Estimates for ideal, clean interfaces

Q: What does surrogate r2SCAN+rVV10 give for PtSi (101) [Pnma] with a Tc (0001) [P6_3/mmc] overlayer?
A: The separation work is 3.8 J/m2.

Task: estimate the surrogate r2SCAN+rVV10 result for W (100) [Im-3m] with a TaRu (111) [P4/mmm] overlayer.
Answer: separation work 5.7 J/m2

Task: estimate the surrogate r2SCAN+rVV10 result for HfO2 (001) (tetragonal zirconia structure) covered by Pt (111) (remark: this method failed a lab check: a work of adhesion's change between two substrates).
Answer: ideal work of separation (W_sep) 1.3 J/m2

Q: What does surrogate r2SCAN+rVV10 give for P-3m1 Ni2In3(01-11) on Imm2 SrSi6N8(100) (remark: this method failed a lab check: work of separation)?
A: The separation work is 1.6 J/m2.

Q: What does surrogate r2SCAN+rVV10 give for P63/mmc Os(0001) on P-3m1 CaI2(0001) (remark: this method failed a lab check: work of separation)?
A: The separation work is 0.4 J/m2.

Q: What does surrogate r2SCAN+rVV10 give for LiGa (111) [Fd-3m] with a LaPb3 (111) [Pm-3m] overlayer?
A: The separation work is 0.9 J/m2.

Task: estimate the surrogate r2SCAN+rVV10 result for VNi3 (101) [I4/mmm] with a NiAl (111) [Pm-3m] overlayer.
Answer: separation work 4.7 J/m2

Q: What does surrogate r2SCAN+rVV10 give for Fm-3m Ir2P(111) on Pm-3m AuZn(111)?
A: The separation work is 2.7 J/m2.